Surrogate-model predictions

| Formula | Symmetry | Case | Method | Remark | Result |
|---|---|---|---|---|---|
| monoclinic HfO2 | P21/c | Mg on Hf's site next to interstitial Co | ML-predicted HSE06 | shallow levels aren't counted | (0/+1) CTL above the VBM 2.08 eV |
| sapphire (Al2O3) | - | iron incorporated on the aluminum sublattice neighboring calcium incorporated on the aluminum sublattice | ML-HSE06 | - | E_b (energy cost of separating the pair) for (Ca(Al)–Fe(Al))•• formed from Ca(Al)• + Fe(Al)• 0.47 eV |